# Approximate values from a learned model for materials that may not exist (not calculations)

When Rb7KPd4I24 in I-42m is calculated with ML-HSEsol, the formation energy is -0.84 eV/atom.
When Hg3B in C2/m is calculated with ML-PBEsol+SOC, the resistivity at 300 K is 32.6 μΩ cm.
We ran ML-DFT (r2SCAN) on the Cr2GeS4 (10-1) surface in P2/c and found that its ionization potential is 5.17 eV.
When Ni(001) on top of lithium niobate-type LiTaO3(10−10) is calculated with ML-r2SCAN+rVV10 with HSE06 band edges, the electron barrier is 1.47 eV.